crystal  space group  functional  remark  minimum lattice thermal conductivity κ_min [W/m-K]
Nb₂YbCsO₇  Pmm2  ML-r2SCAN  -  0.93
Ca2MnPt3Si4  P-4m2  ML-r2SCAN  probably metallic, and in good metals electrons carry most of the heat  0.802
Au₂ScGe₂  P4/nmm  ML-r2SCAN  probably metallic, and in good metals electrons carry most of the heat  0.473
ZnAu₂  I4/mmm  ML-r2SCAN  probably metallic, and in good metals electrons carry most of the heat  0.458